| Formula | Symmetry | Method | Result |
|---|---|---|---|
| Os(0001)/Mg₂SiO₄(100) stack | - | ML-r2SCAN+rVV10 with HSE06 band edges | electron barrier 3.66 eV |
| Ta2Te2O9 | Fdd2 | ML-r2SCAN meta-GGA | hole mass 3.9 m_e |